Estimates for ideal, clean interfaces

ML-r²SCAN+rVV10 run on film of Sb(0001) on rock salt-structured SrO(110) (remark: this method failed a lab check: a work of adhesion's change between two substrates) finished: work of separation = 0.72 J/m²
ML-r²SCAN+rVV10 run on cubic TaC(100)/cubic Yb(110) junction finished: work of separation = 1.74 J/m²
ML-r²SCAN+rVV10 run on face-centered cubic Pb(100)/orthorhombic TiSi(210) junction finished: work of separation = 1.26 J/m²
ML-r²SCAN+rVV10 run on film of V(110) on γ-LiAlO2-structured LiAlO2(100) (remark: this method failed a lab check: a work of adhesion's change between two substrates) finished: work of separation = 0.87 J/m²
ML-r²SCAN+rVV10 run on P4/mmm FePd(001) on Fm-3m ZrC(100) finished: work of separation = 3.55 J/m²
ML-r²SCAN+rVV10 run on P63/mmc Sm(0001) on I4122 CdAs2(100) (remark: this method failed a lab check: work of separation) finished: work of separation = 2.05 J/m²
ML-r²SCAN+rVV10 run on rhombohedral NiS(10-11)/hexagonal Hf(10-11) junction finished: work of separation = 3.95 J/m²
ML-r²SCAN+rVV10 run on film of Ce(111) on Si-ended A15-structured V3Si(111) (remark: this method has passed no lab check, and failed one on pairs that react) finished: work of separation = 3.17 J/m²
ML-r²SCAN+rVV10 run on P4/mmm TaRu(101) on P-3m1 BaMg2Sb2(10-11) (remark: this method failed a lab check: work of separation) finished: work of separation = 1.62 J/m²
ML-r²SCAN+rVV10 run on γ-Ni(111)/cubic PbTe(111) junction (remark: this method failed a lab check: work of separation) finished: work of separation = 1.73 J/m²
ML-r²SCAN+rVV10 run on tetragonal ZrAl3(001)/tetragonal KrF2(101) junction (remark: this method failed a lab check: work of separation) finished: work of separation = 5.93 J/m²
ML-r²SCAN+rVV10 run on Y(0001) on N-ended Ta2N(0001) (ε-Fe2N structure) (remark: this method has passed no lab check, and failed one on pairs that react) finished: work of separation = 3.88 J/m²